- ZnNi4Ir3Ru2 [I4/mcm, tetragonal]: ML-r2SCAN meta-GGA interband part of Im ε(ω) at a photon energy of 1 eV 87
- cobalt monocarbide [P63/mmc, hexagonal]: ML-r2SCAN meta-GGA interband part of Im ε(ω) at a photon energy of 1 eV 29
- Hf5PdZn4 [Cmmm]: ML-r2SCAN meta-GGA interband part of Im ε(ω) at a photon energy of 1 eV 33
- Mg3Pd4In4 [P4/mnc, tetragonal]: ML-r2SCAN meta-GGA interband part of Im ε(ω) at a photon energy of 1 eV 42
- Y6PaTe8 [Fm-3m, cubic]: ML-r²SCAN+rVV10 interband part of Im ε(ω) at a photon energy of 1 eV 9
- Pd5B [Cm]: ML-r2SCAN meta-GGA interband part of Im ε(ω) at a photon energy of 1 eV 40
- InIrSb2 [Cmcm, orthorhombic]: ML-r²SCAN+rVV10 interband part of Im ε(ω) at a photon energy of 1 eV 26
- Ag3Pd4 [R-3, rhombohedral]: ML-r2SCAN meta-GGA interband part of Im ε(ω) at a photon energy of 1 eV 34
- TiAu3Zn2 [P4/mmm]: ML-r2SCAN meta-GGA interband part of Im ε(ω) at a photon energy of 1 eV 34
- Ba2IrAu3Sb4 [P-4m2, tetragonal]: ML-r2SCAN meta-GGA interband part of Im ε(ω) at a photon energy of 1 eV 24
- Ba2Fe3CoSi4 [Pm, monoclinic]: ML-r2SCAN meta-GGA interband part of Im ε(ω) at a photon energy of 1 eV 24
- P2Cu5Zn [Pbam, orthorhombic]: ML-r2SCAN meta-GGA interband part of Im ε(ω) at a photon energy of 1 eV 23
- Fe6SnAs [P4/mmm, tetragonal]: ML-r2SCAN meta-GGA interband part of Im ε(ω) at a photon energy of 1 eV 29
- VTlAl [P-62m, hexagonal]: ML-r2SCAN meta-GGA interband part of Im ε(ω) at a photon energy of 1 eV 31
- Cu2Au8Ge [Immm, orthorhombic]: ML-r2SCAN meta-GGA interband part of Im ε(ω) at a photon energy of 1 eV 41
- BaMg3TiPdPt6 [Pmma, orthorhombic]: ML-r2SCAN meta-GGA interband part of Im ε(ω) at a photon energy of 1 eV 38
- Ga17Al12 [I-43m, cubic]: ML-r2SCAN meta-GGA interband part of Im ε(ω) at a photon energy of 1 eV 104
- Mo2SbSe2 [P21/m, monoclinic]: ML-r2SCAN meta-GGA interband part of Im ε(ω) at a photon energy of 1 eV 9
- In3NbN4 [Cmmm]: ML-r2SCAN meta-GGA interband part of Im ε(ω) at a photon energy of 1 eV 6
- V2Cu10Ni3Pt2Rh3 [C2, monoclinic]: ML-r2SCAN meta-GGA interband part of Im ε(ω) at a photon energy of 1 eV 63
- SrHf12Ga2B2N [Pm, monoclinic]: ML-r2SCAN meta-GGA interband part of Im ε(ω) at a photon energy of 1 eV 31
- DyAgCd [P-62m]: ML-r2SCAN meta-GGA interband part of Im ε(ω) at a photon energy of 1 eV 28
- LaIr2Al10 [Fmmm, orthorhombic]: ML-r2SCAN meta-GGA interband part of Im ε(ω) at a photon energy of 1 eV 45
- Sr2Cu6SnNi [P3, trigonal]: ML-r2SCAN meta-GGA interband part of Im ε(ω) at a photon energy of 1 eV 34